ML-r2SCAN+rVV10 gives LiC (112) grown on Gd3BiO3 (001) (remark: this method failed a lab check) a work of separation (WoS) of 0.86 J/m².